A fitted model's guesses for materials that may not exist (not calculations)

Crystal, Space group, Theory, Static k value
LiAlS2, I-42d, ML-r2SCANh, 6.3
Pr₂Ge₂O₇, No. 91, ML-r2SCAN, 12